amorphous Si96Hf4 oxide / ML-r2SCAN (remark: a learned potential made the glass) / ε(0): 4.0
amorphous (HfO₂)₀.₆₃(SiO₂)₀.₂₆(TiO₂)₀.₁₁ / ML-r2SCAN (remark: a learned potential made the glass) / ε(0): 14
amorphous Si₈₁O₁₉ (ρ = 2.456 g/cm³) / ML-r2SCAN (remark: a learned potential made the glass) / ε(0): 15
amorphous Zr₄₅N₄₀H₁₅ (ρ = 2.957 g/cm³) / ML-r2SCAN (remark: a learned potential made the glass) / ε(0): 17
amorphous Al₀.₃₉Si₀.₃₁Hf₀.₂₁Zr₀.₀₉O₁.₅₂₃N₀.₁₈₈ / ML-r2SCAN (remark: a learned potential made the glass) / ε(0): 10
amorphous (ZrO₂)₀.₅₄₉(SiO₂)₀.₄₁₅(Y₂O₃)₀.₀₃₆ / ML-r2SCAN (remark: a learned potential made the glass) / ε(0): 13
amorphous Hf91Ti9 oxide / ML-r2SCAN (remark: a learned potential made the glass) / ε(0): 20
amorphous (SiO₂)₀.₈₈₉(Y₂O₃)₀.₁₁₁ / ML-r2SCAN (remark: a learned potential made the glass) / ε(0): 6.0
amorphous Sb39Se16Ca37S8 / ML-r2SCAN (remark: a learned potential made the glass) / ε(0): 23
amorphous (SiO₂)₀.₉₆(GeO₂)₀.₀₄ / ML-r2SCAN (remark: a learned potential made the glass) / ε(0): 3.8
amorphous Na88Zn12 oxide / ML-r2SCAN (remark: a learned potential made the glass) / ε(0): 9
amorphous (ZrO₂)₀.₆₂₃(SiO₂)₀.₂₈₄(Al₂O₃)₀.₀₉₃ / ML-r2SCAN (remark: a learned potential made the glass) / ε(0): 14